Q: What does ML-r2SCAN+rVV10 give for rhombohedral Al2O3 (0001) covered by B2 PrMg (110) (remark: this method failed a lab check)?
A: The work of separation is 1.88 J/m².